Estimates only: a machine-learned model predicted what each named method would give, and no value below is a calculation or measurement. Some random noise has been added.

The ML-estimated r²SCAN functional places the film-substrate work of separation (including relaxation, with the impurity remaining on the surface where it is more stable) for YTaO$_4$(010) coated with Ir(111), with B at 7.5 atoms per nm² at the boundary (remark: not checked against measurements) at 1.6 J m-2.
[ML-estimated r²SCAN+rVV10] The relaxed adhesion energy (work per area to split the interface, minimized over which surface keeps the impurity) for a layer of TiN(001) on a substrate of C49-type TiSi$_2$(111) with 13.1 atoms/nm² of O sandwiched between them (remark: this method has passed no lab check, and failed one on pairs that react) is 0.5 J m-2.
For the relaxed work of separation (cost per unit area of detaching the film, with the impurity on the more favourable face) of the Pb(111)/AlF$_3$(01$\bar{1}$2) junction incorporating 3.1 atoms of Ti per square nanometre (remark: not checked against measurements), ML-estimated r²SCAN yields about 0.4 J m-2.
Next is Ti-terminated Ti$_5$Si$_3$(0001) covered first with S impurities at 1.0e15 cm⁻² and then with W(110) (remark: not checked against measurements), where ML-estimated r²SCAN puts the relaxed work of separation (cost per unit area of detaching the film, with the impurity on the more favourable face) at 1.6 J m-2.
Using ML-estimated r²SCAN+rVV10, we find that the work of adhesion (energy per area to part the interface into relaxed surfaces, leaving the impurity where the energy is lower) for the Pb(111)/B-terminated TaB$_2$(0001) junction incorporating B impurities at 1.1e15 cm⁻² (remark: this method has passed no lab check, and failed one on pairs that react) is 0.9 J m-2.
Our ML-estimated r²SCAN+rVV10 estimate of the work of separation (relaxed separated slabs minus the joined interface, per unit area, with the impurity on its preferred side) for Pt(111) bonded to LiCl(110) with a sheet density of 1.1e15 P atoms per cm² in between (remark: this method failed a lab check: a work of adhesion's change between two substrates) is 0.5 J m-2.
When Ba(110) on VC(110) with an amount of P equivalent to 2.33 ML where the two meet (remark: not checked against measurements) is treated with ML-estimated r²SCAN, the separation energy per unit area (after relaxation, impurity kept on the side that minimizes the energy) is 0.9 J m-2.
For the relaxed separation work (lower of the values for leaving the impurity on the film or on the substrate) for the Au(111)/TiN(001) boundary decorated with F at 13.4 atoms per nm² (remark: not checked against measurements), the ML-estimated r²SCAN value is about 0.21 J m-2.
With ML-estimated r²SCAN, the relaxed separation work (lower of the values for leaving the impurity on the film or on the substrate) for an overlayer of Ni(111) on NiGe(210) with B impurities at 5.0e14 cm⁻² at the buried interface (remark: not checked against measurements) is about 2.7 J m-2.
The relaxed film-substrate work of separation obtained with ML-estimated r²SCAN for Rh(111) in contact with α-cristobalite-type SiO$_2$(111) across an interface containing 2/3 ML of N (remark: not checked against measurements) is about 0.3 J m-2.
Within ML-estimated r²SCAN, the relaxed separation work (lower of the values for leaving the impurity on the film or on the substrate) for Pt(001) on α-cristobalite-type SiO$_2$(101) with Al at 7.3 atoms per nm² between them (remark: not checked against measurements) comes to 0.10 J m-2.
If ML-estimated r²SCAN+rVV10 is used for a film of Cu(001) on TiO2-terminated BaTiO$_3$(001) with an amount of F equivalent to 3/4 ML at the interface (remark: this method failed a lab check: a work of adhesion's change between two substrates), the resulting interfacial work of separation (both surfaces relaxed, impurity retained by the one that binds it more strongly) is about 1.5 J m-2.
